Surrogate-model predictions

crystal; symmetry; system; method; remark; result
BN; F-43m; Na on B's site next to interstitial Na; estimated HSE06; -; binding energy for E_F pinned at mid-gap 2.41 eV
monoclinic ZrO2; -; Ga_Zr substitution next to a Be atom at an interstitial site; ML-estimated HSE06; -; binding energy (positive if they attract) (Fermi level at mid-gap) 1.18 eV
wurtzite GaN; -; Sr on Ga's site next to interstitial Cl; estimated HSE06; -; charge-neutral pair binding energy 2.76 eV
rock-salt TiN; -; substitutional Ag on the N sublattice diffusing with a N vacancy; ML-r2SCAN; -; migration energy 3.67 eV
β-Ga2O3; -; Fe at an interstitial site immediately neighbouring one Re atom in place of a host Ga atom; estimated HSE06; shallow levels aren't counted; transition level above valence band (+1/0) 3.7 eV
4H-SiC; -; first-neighbour pair formed by Pd substituting for Si and P occupying one C site; ML-predicted HSE06; shallow levels aren't counted; ε(0/-1) − E_V 1.87 eV
zinc-blende GaAs; -; substitutional zinc on the gallium sublattice beside manganese at a gallium site; surrogate HSE06; -; binding energy when E_F lies at the conduction band's bottom -0.26 eV
germanium; -; Al occupying one Ge site and substitutional O on the Ge site side by side; surrogate HSE06; -; binding energy of the complex formed via Al_Ge(-1) + O_Ge(+2) → Al_Ge–O_Ge(+1) 1.57 eV
monoclinic HfO2; -; vacant O site next to interstitial Cu; ML-HSE06; shallow levels aren't counted; charge transition level (+4/+3) below the conduction band minimum 4.16 eV
rock-salt MgO; -; Ge occupying one Mg site and the Ba_Mg substitutional defect on neighbouring sites; surrogate HSE06; -; Fermi-level-dependent binding energy at mid-gap 0.32 eV
HfZrO4; Pc; complex of a F atom occupying an O site and Mn substituting for Zr, an ordered alloy; ML-estimated HSE06; -; pair binding energy (F_O(+1) + Mn_Zr(+1) → F_O–Mn_Zr(+2)) 0 eV
In0.5Ga0.5As, with In and Ga in alternate (001) planes (the real alloy is mostly random); -; complex of substitutional La on the Ga sublattice and Mg substituting for Ga; estimated HSE06; -; pair binding energy at total charge -1 -0.02 eV
beta-Si3N4; P63/m; La_Si-H_i complex; estimated HSE06; -; charge-conserving binding energy for La_Si(0) + H_i(+1) → La_Si–H_i(+1) 0.87 eV
zinc-blende InP; -; 1NN complex of Ga at a site normally held by P with the Ga-on-P substitution; ML-estimated HSE06; -; Fermi-level-dependent binding energy at the valence band's top 0.65 eV
ZnO; P63mc; mobile interstitial Co [+3], wurtzite; ML-estimated r2SCAN; -; diffusion barrier 1.28 eV
hexagonal La2O3; P-3m1; single N interstitial and the Mo_La substitutional defect on neighbouring sites; surrogate HSE06; -; complex binding energy, Mo_La(-3) + N_i(-1) → Mo_La–N_i(-4) 0.39 eV
Al2O3; R-3c; +1 state of interstitial W atoms, corundum; ML-predicted r2SCAN; -; diffusion barrier 2.81 eV
silicon; -; 1NN complex of an interstitial Cu atom with the Au-on-Si substitution; ML-predicted HSE06; shallow levels aren't counted; 0/-1 level relative to the VBM 0.74 eV
wurtzite AlN; -; extra Be atom between lattice sites as a nearest neighbour of substitutional C on the N site; ML-HSE06; shallow levels aren't counted; +2/+1 level relative to the VBM 0.04 eV
zinc-blende SiGe; F-43m; single S atom replacing Si next to the Si monovacancy, an ordered alloy; ML-HSE06; -; binding energy for E_F pinned at the valence band's top 0.54 eV
CaF2; Fm-3m; Ca on F's site next to interstitial vanadium (V, which isn't a vacancy); estimated HSE06; -; E_bind for Ca_{F}¹⁺ + vanadium_{i}²⁺ → (Ca_{F}-vanadium_{i})³⁺ (> 0 is attractive) -0.12 eV
rhombohedral perovskite LaAlO3; -; Mg_Al-Se_O pair; ML-predicted HSE06; shallow levels aren't counted; transition level above valence band (+5/+3) 0.39 eV
GeO2; P42/mnm; S_int^0, rutile; ML-estimated HSE06; -; migration barrier 0.92 eV
bixbyite In2O3; Ia-3; Re on In's site next to Ti on In's site; surrogate HSE06; -; binding energy for Re_In(+2) + Ti_In(+1) → Re_In–Ti_In(+3) -0.49 eV